Machine-learning estimates:

With ML-r2SCAN+rVV10 shifted to the HSE06 gap, we obtain for Cu6Sn2SiS9 (C2) a predicted onset above band gap of 0.034 eV.